## BaMn2BiAs (space group P-42m), at 300 K
ML-r2SCAN+rVV10 results
lattice component of thermal diffusivity: 1.71 mm²/s

## MgHfGe2O7 (space group C2), at 300 K
ML-r²SCAN results
lattice component of thermal diffusivity: 1.50 mm²/s